Surrogate-model predictions

A complex of Te on a lattice site and O on a lattice site (TeGe–OGe) in diamond-cubic germanium was studied in ML-predicted HSE06, where its binding energy (positive if they attract) (O_Ge(-2) + Te_Ge(+2) → O_Ge–Te_Ge(0)) equals 2.25 eV.

Within ML-HSE06, a complex of a Hf vacancy and a W dopant on a Hf site (VHf–WHf) in o-hafnia (space group Pca2_1, #29) is found to have a binding energy (positive if they attract) (Fermi level at mid-gap) of 2.01 eV.